| compound | space group | system | functional | E_form [eV] |
|---|---|---|---|---|
| Sr7Zr3Cu5F36 | C2/c | neutral Cu vacancy, Cu-rich | ML-r²SCAN | 3.99 |
| copper tantalum sulfide Cu3TaS4 | P-43m | neutral point defect V_Cu, Cu-rich | ML-r²SCAN | 1.11 |
| InGeS3 | P-31m | neutral point defect V_In, In-rich | ML-r2SCAN+rVV10 | 4.76 |
| lead copper oxide PbCuO2 | P63/mmc | neutral point defect V_Cu, Cu-rich | ML-r²SCAN | 1.75 |
| BAs | F-43m | neutral point defect V_As, As-rich | ML-r2SCAN+rVV10 | 5.40 |
| titanium lead silicide Ti2PbSi3 | Pmmn | neutral point defect V_Ti, Ti-rich | ML-LDA | 2.48 |
| Sr2La2SnTe2Se | R-3m | neutral Se vacancy, Se-rich | ML-r2SCAN+rVV10 | 5.25 |
| La2Cr2CuIrO11 | P-4 | neutral Cr vacancy, Cr-rich | ML-r2SCAN+U | 7.69 |
| barium rubidium zirconium fluoride BaRbZr2F11 | I-42m | neutral point defect V_Rb, Rb-rich | ML-r²SCAN | 8.15 |
| yttrium iridium germanide YIrGe2 | Immm | neutral point defect V_Y, Y-rich | ML-r²SCAN | 4.16 |
| Mg-Pt-Al compound MgPt9Al2 | P4/mmm | neutral point defect V_Mg, Mg-rich | ML-r²SCAN | 3.23 |
| Au-Ga-Al compound Au3GaAl | Pmmn | neutral point defect V_Al, Al-rich | ML-r²SCAN | 1.27 |
| palladium gallium telluride Pd6GaTe | P4/mmm | neutral point defect V_Ga, Ga-rich | ML-r²SCAN | 2.57 |
| Lu5Si3O | I4/mcm | neutral point defect V_O, O-rich | ML-r²SCAN | 6.45 |
| scandium nickel germanide ScNi4Ge | F-43m | neutral point defect V_Sc, Sc-rich | ML-r²SCAN | 2.43 |
| francium silver protactinium oxide FrAg3Pa4O12 | R3c | neutral point defect V_O, O-rich | ML-r²SCAN | 4.20 |